Estimates, from a fitted model

For each compound: ML-estimated temperature of fusion [kelvins]; ML-estimated α_L [10⁻⁶/K]; ML-estimated formation enthalpy [eV per atom]
Al₃Au: 1100, 16, -0.31
Ti0.3Mn2.7: 1500, 16, -0.13
Gd₆Lu₃BrO₁₃: 2400, 9, -3.74
Er₂₆Mn₈In₉: 1400, 12, -0.37
Tm₂₆Al₉Os₈: 1600, 11, -0.48
Na₈ZrSe₆: 1200, 27, -1.34
ZrCuF₆: 970, 22, -3.19
Gd3Re: 1500, 11, -0.11
IO (Aea2): 430, 34, -0.21
Na₈TiO₆: 1300, 23, -2.00
CuBi(TaSe₃)₂: 1300, 12, -0.65
SmIn3H2IBr9: 510, 27, -1.06
Cs6NdBr9: 970, 39, -2.14
K₅Al₃F₁₄: 1000, 27, -3.60
PC₂: 990, 12, 0.37
K0.45Cs0.55Cl: 910, 41, -2.28